{"formula": "orthorhombic As2Ir", "sg": "Pnnm", "case": "(010) surface plane", "xc": "ML-r2SCAN meta-GGA", "work function [eV]": 4.96}
{"formula": "orthorhombic CoIr2S5", "sg": "Pmn21", "xc": "ML-r2SCAN+rVV10", "estimated band gap [eV]": 0.00}
{"formula": "Fm-3m NiSi2(111) on Pmc21 AlGaN2(100) [wurtzite (11-20)]", "xc": "ML-r2SCAN+rVV10", "remark": "this method failed a lab check", "work of separation [J/m²]": 2.18}
{"formula": "monolayer GaSe/HfSiS", "xc": "ML-r2SCAN+rVV10", "unrelaxed work of separation [J/m²]": 0.27}
{"formula": "tetragonal Ga7Sn", "sg": "I4/mmm", "case": "(114) surface plane", "xc": "ML-r2SCAN meta-GGA", "surface energy [J/m²]": 0.39}
{"formula": "tetragonal AgAlS2", "sg": "I-42d", "case": "Cr atom occupying an Al lattice site", "xc": "ML-DD-RSH-CAM", "remark": "further charges may be stable", "transition level above valence band (0/-1) [eV]": 1.82}
{"formula": "tetragonal FeO4Ta", "sg": "I41md", "xc": "ML-r2SCAN meta-GGA", "static dielectric constant": 53.2}
{"formula": "CdS0.6875Se0.0625Te0.25/In0.3125Al0.5625Ga0.125Sb heterojunction, pseudomorphic on GaAs0.1875Sb0.8125(001)", "xc": "ML-HSE06 + spin-orbit coupling", "remark": "this method failed a lab check", "electron barrier from the first layer into the second [eV]": 1.00}